Neither calculated nor measured, every value below is a machine-learned model's estimate of what the named method would find. Some random noise has been added.

In the case of a cluster of three Ge and one Se substituted next to a vacancy in elemental silicon (Si) (remark: all defects neutral), the total binding energy from ML-estimated HSE06 hybrid DFT is 4.1 eV.
For the defect in diamond-cubic Ge (Fd-3m) made by adding interstitial molybdenum to a vacant site bordered by one N in substitutional positions, the neutral-interstitial binding energy expected from ML-estimated HSE06 hybrid DFT is 4.4 eV.
In ML-estimated HSE06 hybrid DFT, the binding energy (positive if they attract) (between neutral defects) associated with interstitial Co next to interstitial Fe in zinc-blende SiGe (F-43m, an ordered alloy) is about 1.29 eV.
ML-estimated HSE06 hybrid DFT puts the neutral-interstitial binding energy for the Ag_i defect added to the dopant-decorated vacancy ZnV in diamond cubic Si at about 4.3 eV.
Our ML-estimated HSE06 hybrid DFT estimate of the association energy for neutral pair from neutral constituents (> 0 is attractive) for the complex formed by a vacancy and selenium on a lattice site in Ge is 2.3 eV.
The incremental binding energy (separate cluster and interstitial minus the combined complex, all neutral) obtained with ML-estimated HSE06 hybrid DFT for a single nickel interstitial trapped by the vacancy-dopant cluster Se3V in Si-I is 1.7 eV.
The ML-estimated HSE06 hybrid DFT value of the binding energy (positive if they attract) (between neutral defects) for Co(i)–Ti(i) in Si is 1.9 eV.
ML-estimated HSE06 hybrid DFT puts the total association energy (energy released when the vacancy and all dopants come together, all species neutral) for a vacancy with one In and three Ga on neighbouring lattice sites in diamond-cubic Ge (Fd-3m) at 2.91 eV.
